ML estimates for real and hypothetical materials (not first-principles results)

Formula, Space group, Case, Theory, Remark, Result
In0.1875Al0.125Ga0.6875P/In0.3125Al0.25Ga0.4375P on In0.1875Ga0.8125As(001), -, -, ML-HSE06 + SOC, this method failed a lab check, VBM of In0.1875Al0.125Ga0.6875P relative to In0.3125Al0.25Ga0.4375P 0.12 eV
Ca2Lu3Zn4GaPt3Au6, P1, -, ML-DFT-r2SCAN, -, plasma energy ħω_p 3.84 eV
(20-1) Cs6Rb2LiMg9Sn3As13 surface, Cm, from the bulk band edges, ML-DFT-r2SCAN, -, E_vac − E_VBM 2.62 eV
(110) quadruple perovskite YMn3Al4O12 surface, -, -, ML-DFT-r2SCAN, -, E_vac − E_VBM 6.14 eV
Mn2Ni9Ge, P4/mmm, -, ML-DFT-PBEsol, -, rigidity modulus 100 GPa
AlTaO4 (001) [Pbcn] covered by Ta (100) [Im-3m], -, -, ML-r2SCAN+rVV10, this method failed a lab check, work of separation 2.25 J m-2
Co2Be5S8, Cmmm, -, ML-DFT-r2SCAN, -, incompressibility 95 GPa
ErRu2Ge2, I4/mmm, (118) surface, ML-DFT-r2SCAN, -, electron work function 4.19 eV
Ti3Ru on amorphous SiO2, -, -, ML-DFT-r2SCAN, a learned potential made the glass, W_sep (unrelaxed) 3.02 J m-2
BaMg2ZnTe4, Pnnm, point defect Al(Zn), ML-r2SCAN+rVV10 with HSE06 band edges, further charges may be stable, transition level ε(+/0) measured from the VBM 1.94 eV
Ac2TeSe2, P-3m1, -, ML-r2SCAN and r2SCAN+rVV10, -, high-frequency dielectric constant ε∞ 6.38
amorphous Si53La47 oxynitride with 30% N, -, -, ML-DFT-HSE06, a learned potential made the glass, predicted electronic gap counting tail states 4.24 eV